Within ML-HSE06 + SOC, the In0.5Ga0.5P/Al0.1875Ga0.8125As heterojunction, coherently strained to (001)-oriented Al0.5625Ga0.4375As (remark: this method failed a lab check) is found to have an electron barrier from the first layer into the second of -0.05 eV.
Al0.5625Ga0.4375Sb/In0.25Al0.75As0.375Sb0.625 on AlSb(110) was studied in ML-HSE06 + SOC (remark: this method failed a lab check), where its electron barrier from the first layer into the second equals -0.20 eV.